According to ML-r²SCAN+U, with HSE06's ε∞, Li5PtF8 (Cmmm) has a static εr of 7.4. At the ML-r²SCANh level, trigonal Zn3Se2S (P3c1, #158) shows a static εr of 8.8. At the ML-r²SCAN+U and HSE06 level, orthorhombic Ni5OF8 (Immm, #71) shows a static εr of 5.35. According to ML-r²SCAN, with HSE06's ε∞, Mg5NiO6 (C2/m) has a static εr of 9.8. At the ML-r2SCAN level, monoclinic BaNd2MgO5 (P21/c, #14) shows a static εr of 22.8. At the ML-r²SCAN+U and HSE06 level, triclinic Cr2Ti7O17 (P-1, #2) shows a static εr of 40.5. At the ML-r2SCAN level, Lu4HfO8 (Cmc21) shows a static εr of 11.8. According to ML-r2SCAN, Fr2LiYBr6 (Fm-3m) has a static εr of 9.1. At the ML-r2SCAN level, tetragonal KBPO4F (I-4m2, #119) shows a static εr of 4.98. At the ML-r²SCAN+U, with HSE06's ε∞ level, triclinic Bi3ThGe5BO18 (P1, #1) shows a static εr of 15.4. According to ML-r²SCAN+U and HSE06, hexagonal Sc2Tl2Pb3O12 (P-6m2, #187) has a static εr of 19.3. At the ML-r2SCAN level, monoclinic Ba2Ta6O15(TeO3)2 (C2/m, #12) shows a static εr of 34.6. According to ML-r²SCANh, tetragonal MgZn5Si6As12 (I-4, #82) has a static εr of 11.5. According to ML-r2SCAN, Ba3Sr2Ga10O20 (Fdd2) has a static εr of 11.8. At the ML-r2SCAN level, NaAlPo2 (I-42d) shows a static εr of 10.2. According to ML-r2SCAN, cubic Li3GaAs2 (Ia-3, #206) has a static εr of 15.1.